Estimated by a model fitted to DFT

4H-SiC (space group P63mc), one Au atom in place of a host Si atom and a vacant Si site on neighbouring sites; estimated HSE06; charge-conserving binding energy for Au_Si(+1) + v_Si(0) → Au_Si–v_Si(+1) 1.19 eV
alpha-CaF2, complex of the Al-on-Ca substitution and a single F interstitial at nearest-neighbour separation; estimated HSE06; pair binding energy (Al_Ca(+1) + F_i(0) → Al_Ca–F_i(+1)) 0.36 eV
wurtzite GaN, 1NN complex of In occupying one Ga site with a vacancy left by a missing Ga atom; ML-predicted HSE06; binding energy for E_F pinned at the valence band's top 0.08 eV
wurtzite AlN, zinc replacing an aluminum atom next to a Fe_i interstitial; ML-predicted HSE06; binding energy when E_F lies at the valence band's top 1.06 eV
beta-Ga2O3 (space group C2/m), B substituting for Ga and an empty O lattice site side by side; ML-predicted HSE06; complex binding energy for total charge +2 1.14 eV
C (space group Fd-3m), Si_C-N_i pair; ML-estimated HSE06; binding energy of the pair in charge state +1 0.74 eV
Hf0.5Zr0.5O2 in hafnia's polar orthorhombic form, with Hf and Zr in alternate (001) planes, complex of a beryllium atom occupying a zirconium site and substitutional lanthanum on the hafnium sublattice; ML-estimated HSE06; energy released by the reaction Be_Zr(-2) + La_Hf(-1) → Be_Zr–La_Hf(-3) 0.23 eV
wurtzite BeO (space group P63mc), In_Be-V_O complex; ML-estimated HSE06; binding energy of the neutral pair 4.08 eV
cubic Sc2O3 (space group Ia-3), chlorine atom occupying an oxygen site paired with a V_O vacancy; ML-estimated HSE06; pair binding energy (Cl_O(+1) + v_O(+1) → Cl_O–v_O(+2)) 0.07 eV
monoclinic HfO2, single As atom replacing O and one Lu atom in place of a host Hf atom side by side; estimated HSE06; energy gain upon As_O(-1) + Lu_Hf(-1) → As_O–Lu_Hf(-2) -0.22 eV
A-type La2O3, Ge on La's site next to Ti on La's site; surrogate HSE06; energy lowering upon pairing, Ge_La(-1) + Ti_La(0) → Ge_La–Ti_La(-1) 0.33 eV
cubic BN, Fe_i interstitial beside a Cu_i interstitial; surrogate HSE06; binding energy (positive if they attract) (Cu_i(+1) + Fe_i(+1) → Cu_i–Fe_i(+2)) -0.23 eV